hexagonal osmium ditelluride in P6$_{3}$/mmc was studied in ML-PBEsol + SOC, where its intrinsic resistivity at 300 K equals 56 micro-ohm cm.

Within ML-r²SCAN+rVV10, monoclinic Ba$_{4}$MgSi$_{2}$P$_{6}$ in P2$_{1}$ (temperature: 300 K) is found to have an isotopically pure lattice thermal conductivity of 1.7 W m⁻¹ K⁻¹.

The (100) surface of CeCu3B2 in C2/m was studied in ML-DFT-r2SCAN, where its work function φ equals 3.4 eV.

monoclinic Mg$_{9}$Zn$_{3}$Si$_{6}$Sn$_{4}$Ge$_{2}$As$_{24}$ in Pm was studied in ML-DFT-HSE06, where its estimated E$_{g}$ equals 1.1 eV.

Within ML-r²SCAN with HSE06's shift, amorphous Al52Y31Hf17 oxide (remark: a learned potential made the glass; this method failed a lab check) is found to have an estimated Tauc gap of 5.8 eV.

the Ga$_{0.375}$Al$_{0.625}$As/In$_{0.375}$Al$_{0.625}$As$_{0.25}$P$_{0.75}$ heterojunction on GaAs(001) was studied in ML-HSE06 + SOC (remark: this method failed a lab check), where its valence-band offset (Al$_{0.625}$Ga$_{0.375}$As minus In$_{0.375}$Al$_{0.625}$As$_{0.25}$P$_{0.75}$) equals 0.3 eV.

Within ML-DFT-r2SCAN, amorphous SiO2/HfO2 with an oxide layer of 75% Ge and 25% Pa (remark: a learned potential made the glass; this method failed a lab check; the HfO2 is largely crystalline) is found to have a ΔV$_{th}$ of -0.13 V.

Y12Ni5Zn in Immm was studied in ML-DFT-r2SCAN, where its ΔE$_{f}$ equals -0.3 eV per atom.

monoclinic TePSeO$_{6}$ in P2$_{1}$/c was studied in ML-DFT-HSE06, where its estimated E$_{g}$ equals 3.5 eV.

YZrMnAl2Si in Cmc21 was studied in ML-DFT-r2SCAN, where its G equals 73 GPa.

Within an ML model of a dielectric-dependent hybrid + SOC, the β-Ga$_{0.5}$Al$_{1.5}$O$_{3}$/β-In$_{0.5}$Al$_{1.5}$O$_{3}$ heterojunction on β-Al$_{1.25}$Ga$_{0.75}$O$_{3}$(−201) (remark: this method failed a lab check) is found to have a conduction-band offset (β-Al$_{1.5}$In$_{0.5}$O$_{3}$ minus β-Al$_{1.5}$Ga$_{0.5}$O$_{3}$) of -0.4 eV.

The (100) surface of PON in I212121 was studied in ML-r²SCAN+rVV10, where its VBM depth below vacuum equals 8.9 eV.

a film of cubic PbF$_{2}$(110) on hexagonal MoTe$_{2}$(0001) was studied in ML-r²SCAN+rVV10 (remark: this method failed a lab check), where its ideal work of separation equals 0.3 J/m².

tetragonal TaVPdTl in P4/mmm was studied in ML-DFT-r2SCAN, where its estimated E$_{g}$ equals 0.0 eV.

Zn4FeNi5PdRh5 in P4/mmm was studied in ML-DFT-r2SCAN, where its G equals 81 GPa.

rhombohedral LiSnAs in R-3m was studied in ML-r²SCAN+rVV10, where its plasma frequency ω$_{p}$ equals 1.3 eV.